Ag3NbSe3S (R3m)
functional: ML-r2SCAN shifted to the HSE06 gap
RI at 589 nm (polarization ⊥ c): 2.68

rhombohedral barium vanadium selenide Ba3V2Se8 (R-3m)
functional: ML-r2SCAN+rVV10 shifted to the HSE06 gap
RI at 589 nm (polarization ⊥ c): 3.66